Calculated results with some random noise added

- monoclinic gallium oxide, Li_{Ga}-Li_{Ga}: approximate HSE06 (remark: the host may rearrange around Li_Ga–Li_Ga(+2)) binding energy (positive if they attract) (Li_Ga(+1) + Li_Ga(+1) → Li_Ga–Li_Ga(+2)) 2.22 eV
- hafnium oxide (HfO2) in Pca21, #29, Sr_{Hf}-V_{O}: approximate HSE06 transition level below conduction band (-2/-4) 0.94 eV
- corundum (alumina), F_{O}-Zr_{Al}: approximate HSE06 binding energy (positive if they attract) (F_O(-1) + Zr_Al(-1) → F_O–Zr_Al(-2)) 1.9 eV
- monoclinic ZrO2 in P21/c, Hf on Zr's site next to N on O's site: approximate HSE06 binding energy (positive if they attract) (between neutral defects) 0.17 eV
- wurtzite gallium nitride in P63mc, #186, In_{Ga}-N_{i}: approximate HSE06 binding energy (positive if they attract) (In_Ga(0) + N_i(0) → In_Ga–N_i(0)) -0.36 eV
- 3C-silicon carbide, diffusion of interstitial Co, 1+ charge state, unpaired electrons: 2: approximate HSE06 migration barrier (in all three dimensions) 2.44 eV
- wurtzite aluminum nitride in P63mc, #186, Y_{Al}-Y_{Al}: approximate HSE06 transition level above valence band (0/-1) 5.42 eV
- zinc-blende GaAs in F-43m, N on As's site next to a vacancy of As: approximate HSE06 (remark: N_As–v_As can rearrange into a lower defect) transition level above valence band (+3/+1) -0.3 eV
- silicon-I, As_{Si}-Ge_{Si}: approximate HSE06 binding energy (positive if they attract) (Fermi level at mid-gap) -0.01 eV